| Crystal | Symmetry | System | Theory | Energy of formation with atoms fixed at their unrelaxed positions [eV] |
|---|---|---|---|---|
| ZnPt2SiTe4 | I-42m | neutral Pt vacancy defect, Pt-rich | ML-r2SCAN+rVV10 | 1.32 |
| CoGa4Zn2S9 | C2/c | neutral Ga vacancy defect, Ga-rich | ML-r2SCAN+rVV10 | 5.2 |
| NiBaSi2 | Cmcm | neutral Ni vacancy defect, Ni-rich | ML-r2SCAN meta-GGA | 1.71 |
| GaRh | P213 | neutral Ga vacancy defect, Ga-rich | ML-r2SCAN meta-GGA | 2.67 |
| PtO5Se | P212121 | neutral O vacancy defect, O-rich | ML-r2SCAN meta-GGA | 1.70 |
| BiSbS3 | Pnma | neutral Sb vacancy defect, Sb-rich | ML-r2SCAN+rVV10 | 4.37 |
| TiZrCd2O6 | Fm-3m | neutral O vacancy defect, O-rich | ML-r2SCAN meta-GGA | 5.3 |
| NiTi2C | P63/mmc | neutral Ni vacancy defect, Ni-rich | ML-r2SCAN meta-GGA | 1.58 |